compound, space group, functional, real dielectric function ε_1(633 nm)
tetragonal Hf2TiSnC, "P4/mmm, No. 123", ML-r²SCAN, 7.3
monoclinic Ce4SiPS2, "P2/m, No. 10", ML-r²SCAN, 4.2
ScMg3Au, C2/m, ML-r²SCAN, -8.4
Mn4FeGa, C2/m, ML-r²SCAN, 0.7
tetragonal Ca3LaMg6Sc2In4, "I4mm, No. 107", ML-r²SCAN, -6.8
rhombohedral Zr2Ni2Te2CN, "R-3m, No. 166", ML-r²SCAN, 5.3
tetragonal HfCo2SiC, "I4mm, No. 107", ML-r²SCAN, 1.1
Sr2Ir3AgGa4, P-4m2, ML-r²SCAN, -6.6
tetragonal SrCoIrGe2, "P4/nmm, No. 129", ML-r²SCAN, -3.9
La4AlIn2Au, P2/m, ML-r2SCAN+rVV10, -4.7
tetragonal V4Mn5Co, "P4/mmm, No. 123", ML-r²SCAN, 7.5
Ca3RhCd2, I4/mmm, ML-r2SCAN+rVV10, -8.1
Sc3Rh7As4, C2/m, ML-r²SCAN, 4.2
monoclinic ScRh3Al, "C2/m, No. 12", ML-r²SCAN, -1.2
monoclinic Ba9Zr2Ga17Co, "P21/m, No. 11", ML-r²SCAN, 2.7
cubic Zn4CuNiPd2, "Fm-3m, No. 225", ML-r²SCAN, -8.8
orthorhombic MgRh2Co, "Pmma, No. 51", ML-r²SCAN, -11.1
rhombohedral Zr4Rh9Ga5, "R-3m, No. 166", ML-r²SCAN, 4.0
hexagonal Ba2Ga3Cu6Ge, "P6/mmm, No. 191", ML-r²SCAN, -6.5
trigonal Ba9Ca3Y36Ni2Pt6, "P3m1, No. 156", ML-r²SCAN, -2.6
orthorhombic TiNbMo6, "Amm2, No. 38", ML-r²SCAN, -3.9
tetragonal Mg4ZnSc4, "I4/mmm, No. 139", ML-r²SCAN, -7.9
orthorhombic MgPdTe, "Immm, No. 71", ML-r²SCAN, 11.1
tetragonal SrSn2Bi9Pd2, "P-4m2, No. 115", ML-r2SCAN+rVV10, -13.2